Surrogate-model predictions

{"compound": "cubic diamond (C)", "system": "Cu_i defect directly beside the Se-on-C substitution", "method": "ML-HSE06", "remark": "shallow levels aren't counted", "0/-1 ionization level above the VBM [eV]": 4.73}
{"compound": "β-Ga2O3", "space_group": "C2/m", "system": "Cu_Ga substitutional defect and a single Ga vacancy side by side", "method": "ML-estimated HSE06", "reaction energy gain for Cu_Ga(+1) + v_Ga(+1) → Cu_Ga–v_Ga(+2) [eV]": 0.76}
{"compound": "bixbyite In2O3", "system": "beryllium at an indium site next to a Ca_In substitution", "method": "ML-predicted HSE06", "remark": "shallow levels aren't counted", "transition level above valence band (0/-1) [eV]": 1.51}
{"compound": "4H-SiC", "system": "substitutional Sb on the Si site as a nearest neighbour of interstitial Cu", "method": "ML-HSE06", "Fermi-level-dependent binding energy at the conduction band's bottom [eV]": 0.7}
{"compound": "α-quartz SiO2", "system": "nearest-neighbor pair of Re substituting for Si and C replacing an O atom", "method": "surrogate HSE06", "binding energy in the neutral charge state [eV]": 3.24}
{"compound": "silicon", "system": "P on Si's site next to Pd on Si's site", "method": "estimated HSE06", "charge-neutral pair binding energy [eV]": 1.14}
{"compound": "BAs", "space_group": "F-43m", "system": "interstitial Hf diffusion, zinc-blende, charge +1", "method": "surrogate r2SCAN", "diffusion barrier [eV]": 2.81}
{"compound": "CuAu-I ordered InGaAs2", "space_group": "P-4m2", "system": "Si_In-Fe_i pair, an ordered alloy", "method": "ML-predicted HSE06", "energy lowering upon pairing, Si_In(+1) + Fe_i(+1) → Si_In–Fe_i(+2) [eV]": -0.24}
{"compound": "Si2N2O", "space_group": "Cmc21", "system": "mobile interstitial Nb in the +3 charge state, orthorhombic", "method": "ML-r2SCAN", "hopping barrier for long-range diffusion [eV]": 1.14}
{"compound": "HfZrO4", "space_group": "Pc", "system": "Si atom occupying a Zr site next to interstitial F, an ordered alloy", "method": "estimated HSE06", "remark": "shallow levels aren't counted", "position of the +2/+1 level above the VBM [eV]": 0.57}
{"compound": "ZnO", "space_group": "P63mc", "system": "interstitial Ni atom carrying total charge 0, wurtzite", "method": "estimated r2SCAN", "energy barrier for diffusion (excluding formation) [eV]": 0.75}
{"compound": "alpha-Al2O3", "space_group": "R-3c", "system": "Cl_O-Ge_Al complex", "method": "ML-HSE06", "remark": "shallow levels aren't counted", "+2/0 thermodynamic level (from VBM) [eV]": 4.91}